Estimates, from a fitted model

For each compound: ML-estimated fundamental gap [eV]; ML-estimated volume per atom [Å³]
In0.42Ga1.58HgSe4: 1.87 25.8
K$_3$SClO$_4$ (space group P4/nmm): 6.80 18.91
Cs2SrSi3Se8: 2.91 31.0
In$_{0.95}$Er$_{0.05}$VO$_4$: 3.30 13.41
AgSeO4: 1.20 13.92
Ba$_{11}$Ti$_{10}$O$_{31}$ (space group I4/mmm): 3.23 13.05
LaFe0.8Sb0.2O3 (space group R-3c): 2.15 12.43
Li$_{0.95}$I$_{0.05}$Br: 6.60 21.7
Mn(CrSe$_2$)$_2$: 1.13 21.0
Gd2Tl3Ta3O12: 3.18 15.03
Mo$_2$N$_7$: 1.91 11.63
Bi$_2$Se$_{2.43}$S$_{0.57}$: 0.39 27.9
GeS0.48Se0.52: 1.34 21.6
K$_2$CdB$_9$Se$_9$: 2.50 22.3
Cs$_2$AgBiBr$_{1.2}$I$_{4.8}$ (space group Fm$\bar{3}$m): 1.97 41.9
Mg$_3$Sb$_{1.79}$Bi$_{0.21}$: 0.57 26.4
BaSe$_{1.4}$O$_{0.6}$: 1.68 28.0
BaSb$_{0.98}$Ta$_{0.02}$O$_2$I: 3.20 24.5
NaEuSiS$_4$: 1.88 23.1
GaAlIn2As4: 1.19 25.0
La$_3$BeAlS$_7$: 3.19 22.3
K$_{0.25}$Ca$_{0.75}$MnBi: 0.33 27.7
Si$_{0.98}$Tl$_{0.02}$: 0.93 20.4
Mg$_{0.64}$Mn$_{0.36}$GeN$_2$: 3.01 12.05